Estimated by a model fitted to DFT

surrogate r2SCAN+rVV10 predicts that Cmcm Hf3AlN(010) on P-31m BaSb2O6(11-20) (remark: this method failed a lab check: work of separation) has a work of separation of 4.21 J/m².

surrogate r2SCAN+rVV10 gives a film of hexagonal WSe2(0001) on rhombohedral CdCl2(0001) a work of separation of 0.23 J/m².

surrogate r2SCAN+rVV10 gives C2/m Hf2Te(001) on P63/mmc LiO(10-12) (remark: this method failed a lab check: work of separation) a work of separation of 3.29 J/m².

surrogate r2SCAN+rVV10 gives P63/mmc NiAs(10-10) on I4/mcm Ir3Si(001) a work of separation of 3.14 J/m².

surrogate r2SCAN+rVV10 predicts that I-42d CuGaTe2(110) on P212121 BaSiO3(001) has a work of separation of 0.43 J/m².

surrogate r2SCAN+rVV10 predicts that Pnma PtSi(101) on Cmcm ScSi(111) has a work of separation of 2.81 J/m².

surrogate r2SCAN+rVV10 gives a film of 3C-Ag(110) on hexagonal MgB2(0001) a work of separation of 2.44 J/m².

surrogate r2SCAN+rVV10 predicts that R-3 Pd20Te7(11-20) on Fdd2 Ag2O3(010) (remark: this method failed a lab check: work of separation) has a work of separation of 2.61 J/m².

surrogate r2SCAN+rVV10 gives a film of tetragonal Pt3Ge(101) on bct In(110) a work of separation of 2.32 J/m².

surrogate r2SCAN+rVV10 predicts that a film of cubic LaSe(100) on tetragonal YB4(001) has a work of separation of 2.44 J/m².

surrogate r2SCAN+rVV10 gives R-3m Ti8C5(01-12) on P-4m2 InGaAs2(001) [zincblende (100)] (remark: this method failed a lab check: work of separation) a work of separation of 2.26 J/m².

surrogate r2SCAN+rVV10 predicts that R-3m Bi(0001) on Fddd TiGe2(010) has a work of separation of 0.74 J/m².

surrogate r2SCAN+rVV10 predicts that a film of cubic NbC(100) on body-centered cubic W(110) has a work of separation of 3.93 J/m².

surrogate r2SCAN+rVV10 predicts that a film of tetragonal HfH2(112) on tetragonal LuVO4(110) (remark: this method failed a lab check: work of separation) has a work of separation of 2.02 J/m².

surrogate r2SCAN+rVV10 predicts that a film of hexagonal Pd2Ge(10-10) on orthorhombic ScSi(010) has a work of separation of 2.88 J/m².

surrogate r2SCAN+rVV10 gives CuZn(110) on a HfGeO4(112) substrate (remark: this method failed a lab check: a work of adhesion's change between two substrates) a work of separation of 1.54 J/m².

surrogate r2SCAN+rVV10 gives a film of cubic Rb2Se(110) on cubic CdS(100) a work of separation of 0.69 J/m².

surrogate r2SCAN+rVV10 gives a film of β-Mn-type Mo3Al2C(100) on tetragonal Sn(100) a work of separation of 2.35 J/m².

surrogate r2SCAN+rVV10 gives a film of hexagonal NiSb(0001) on cubic ZrIr3(110) a work of separation of 4.04 J/m².

surrogate r2SCAN+rVV10 predicts that a film of cubic Pd13Te3(100) on β-Co(111) has a work of separation of 3.06 J/m².

surrogate r2SCAN+rVV10 predicts that a film of tetragonal BaHI(001) on trigonal SiO2(01-11) has a work of separation of 0.43 J/m².

surrogate r2SCAN+rVV10 predicts that I222 Ag2BaSnS4(001) on Fm-3m KBr(110) has a work of separation of 0.42 J/m².

surrogate r2SCAN+rVV10 predicts that P63/m Ti3Se4(11-20) on P4/mmm FeNi(100) has a work of separation of 1.67 J/m².

surrogate r2SCAN+rVV10 predicts that a film of tetragonal Cu2HgGeS4(001) on body-centered cubic Ag3PO4(100) has a work of separation of 0.68 J/m².

surrogate r2SCAN+rVV10 predicts that a film of cubic perovskite RbGeI3(100) on cubic CdS(100) has a work of separation of 0.38 J/m².

surrogate r2SCAN+rVV10 gives Tl(0001) on an α-cristobalite-structured SiO2(111) substrate (remark: this method failed a lab check: a work of adhesion's change between two substrates) a work of separation of 0.42 J/m².

surrogate r2SCAN+rVV10 predicts that a film of tetragonal Hf3Te2(001) on hexagonal MoC(10-11) has a work of separation of 1.22 J/m².

surrogate r2SCAN+rVV10 predicts that a film of hexagonal Dy(0001) on cubic PdCu3(100) has a work of separation of 3.59 J/m².

surrogate r2SCAN+rVV10 predicts that a film of cubic LaPt2(110) on L12 PaIr3(110) has a work of separation of 4.2 J/m².

surrogate r2SCAN+rVV10 predicts that Bi(0001) on a NaCl(110) substrate (remark: this method failed a lab check: a work of adhesion's change between two substrates) has a work of separation of 0.25 J/m².

surrogate r2SCAN+rVV10 gives Fm-3m TiN(100) on P63/mmc Zr2InN(10-10) a work of separation of 1.23 J/m².

surrogate r2SCAN+rVV10 gives a film of orthorhombic VB(111) on orthorhombic ZrSi(111) a work of separation of 3.73 J/m².